Estimated by a model fitted to DFT

wurtzite AlN (P63mc), nearest-neighbour pair of the K-on-Al substitution and N at an interstitial site by ML-predicted HSE06 (remark: shallow levels aren't counted) -> transition level above valence band (+1/0) 1.55 eV
zinc-blende GaAs, Te_As substitution beside substitutional sodium on the gallium sublattice by ML-predicted HSE06 -> Fermi-level-dependent binding energy at the conduction band's bottom 0.86 eV
zircon, ZrSiO4, Hf_Si substitution paired with interstitial manganese by ML-HSE06 -> binding energy (positive if they attract) (Hf_Si(0) + Mn_i(0) → Hf_Si–Mn_i(0)) 0.32 eV
h-BN, nearest-neighbour configuration of the Mn_i defect and C substituting for B by ML-HSE06 -> pair binding energy at total charge +3 -1.86 eV
monoclinic HfO2, one N atom in an interstitial position and the N_i defect on neighbouring sites by ML-HSE06 (remark: shallow levels aren't counted) -> transition level above valence band (-4/-6) 4.27 eV
zinc-blende SiGe (F-43m), nearest-neighbour pair of a single In atom replacing Ge and Al at a site normally held by Si, an ordered alloy by ML-predicted HSE06 -> binding energy (positive if they attract) (between neutral defects) 0.03 eV
HfSiO4 (I41/amd), complex of substitutional Fe on the Hf sublattice and Si at a Hf site by estimated HSE06 -> binding energy (positive if they attract) (Fe_Hf(+1) + Si_Hf(+1) → Fe_Hf–Si_Hf(+2)) 0.03 eV
HfZrO4 (Pc), nearest-neighbour pair of an extra Co atom between lattice sites and Y on the Zr sublattice, an ordered alloy by estimated HSE06 (remark: shallow levels aren't counted) -> transition level above valence band (+1/0) 2.9 eV
sapphire (Al2O3), first-neighbour pair formed by one Li atom in an interstitial position and the Ti-on-Al substitution by ML-HSE06 -> charge-neutral pair binding energy 2.76 eV
β-Si3N4, Ca_Si-Nb_Si pair by ML-predicted HSE06 (remark: shallow levels aren't counted) -> energy of the 0/-1 transition above the valence band top 1.32 eV
C (Fd-3m), V_C-N_i complex by ML-predicted HSE06 (remark: shallow levels aren't counted) -> transition level above valence band (+2/+1) 0.23 eV
SiO2, As_O with a neighbouring V_O in the -1 charge state, α-quartz by ML-r2SCAN -> migration barrier 4.65 eV
tetragonal GeO2, I_O-Cl_i complex by ML-HSE06 (remark: shallow levels aren't counted) -> +2/0 charge-state transition energy above the VBM 2.6 eV
β-Ga2O3, complex of a single Ga vacancy and the Lu-on-Ga substitution at nearest-neighbour separation by surrogate HSE06 -> defect-pair binding energy for Lu_Ga(0) + v_Ga(+1) → Lu_Ga–v_Ga(+1) 0.01 eV
monoclinic ZrO2, Li occupying one Zr site immediately neighbouring one Sc atom in place of a host Zr atom by estimated HSE06 -> binding energy (positive if they attract) (Li_Zr(-1) + Sc_Zr(-1) → Li_Zr–Sc_Zr(-2)) 0.16 eV
crystalline InGaZnO4, with Ga and Zn ordered in rows, one F atom in an interstitial position in the first coordination shell of B substituting for In by ML-estimated HSE06 (remark: shallow levels aren't counted) -> ε(+1/0) referenced to the valence band edge 0.84 eV
rhombohedral LaAlO3, Pd interstitial, q = +1 by ML-predicted r2SCAN -> long-range migration barrier 1.72 eV
Ge-I, nearest-neighbour pair of an interstitial N atom and the In-on-Ge substitution by ML-predicted HSE06 (remark: shallow levels aren't counted) -> 0/-1 level relative to the VBM 0.66 eV
SiC (P63mc), Ru on the C site paired with a C vacancy in the -2 charge state, 4H by ML-r2SCAN -> hopping barrier for long-range diffusion 4.22 eV
Cu2O (Pn-3m), Cl_O substitution beside Cd substituting for Cu by ML-HSE06 -> binding energy (positive if they attract) (Cd_Cu(+1) + Cl_O(+1) → Cd_Cu–Cl_O(+2)) -0.47 eV
GaSb (F-43m), Ru migration by the interstitial mechanism, zinc-blende, charge +2 by ML-predicted r2SCAN -> kinetic barrier to long-range diffusion 1 eV
TiO2, +2 state of the interstitial Ge atom, anatase by ML-predicted r2SCAN -> kinetic barrier to long-range diffusion 1.16 eV
hexagonal GaN, Si_Ga-W_Ga complex by surrogate HSE06 -> E_B (neutral) 0.13 eV
bixbyite Sc2O3, Cd_Sc-Be_i pair by ML-estimated HSE06 -> binding energy (positive if they attract) (Cd_Sc(0) + Be_i(+2) → Cd_Sc–Be_i(+2)) 0.34 eV